Predictions of a model fitted to DFT for real and hypothetical materials (not simulated directly)

At the ML-r2SCAN level, CaSe4SnSr2 [P2/m] shows a high-frequency dielectric constant ε∞ of 6.38.

According to ML-r2SCAN, phenakite-type Be2GeO4 has a mh* of 3.7 m_0.

At the ML-r²SCAN with HSE06's shift level, melt-quenched amorphous 69HfO2–28SiO2–3ZrO2 (mol%) (remark: a learned potential made the glass; this method failed a lab check) shows a predicted optical band gap (Tauc) of 5.68 eV.

According to ML-r2SCAN, a film of largely disordered Ru3Pb on amorphous HfO2 (remark: a learned potential made the glass; this method failed a lab check) has an effective work function of 4.42 eV.